According to ML-r2SCAN+rVV10, amorphous 86Al2O3–14Sc2O3 (mol%) (remark: a learned potential made the glass) has a density ρ of 3.25 g cm⁻³.
At the ML-r2SCAN with hybrid band edges level, a-Ga0.5Y0.5O1.29N0.14 deposited on 1L MoSe2 (remark: a learned potential made the glass; this method failed a lab check) shows a ΔE_c (Ga0.5Y0.5O1.29N0.14 relative to MoSe2) of 1.78 eV.
At the ML-DFT-r2SCAN level, Sb3Ba on amorphous HfSiO4 (remark: a learned potential made the glass; this method failed a lab check) shows an EWF of 3.78 eV.
According to ML-r2SCAN+rVV10, amorphous 75.3ZnO–17.6Ga2O3–7.1HfO2 (mol%) (remark: a learned potential made the glass) has a Young's modulus of 98 GPa.
At the ML-DFT-r2SCAN level, KRb3Mg6Si6O20 [Cm, monoclinic] shows an effective mass (holes) of 12.8 m_e.
According to ML-r2SCAN+rVV10, amorphous 82.4ZrO2–9.4La2O3–8.2Y2O3 (mol%) (remark: a learned potential made the glass) has a formation energy per atom of -3.73 eV per atom.
At the ML model of a dielectric-dependent hybrid+SOC level, a β-Al0.25In0.25Ga1.5O3/β-(AlxGa1−x)2O3 (x = 0.75) heterostructure (substrate: β-AlIn0.25Ga0.75O3(001)) (remark: this method failed a lab check) shows a ΔE_c (β-Al1.5Ga0.5O3 relative to β-Al0.25In0.25Ga1.5O3) of 1.30 eV.
According to ML-r2SCAN+rVV10, quasi-harmonic to first order, KCo2Te2 [I4/mmm, tetragonal] has a mean linear thermal expansion coefficient at 300 K from r2SCAN of 21.2 ×10⁻⁶ K⁻¹.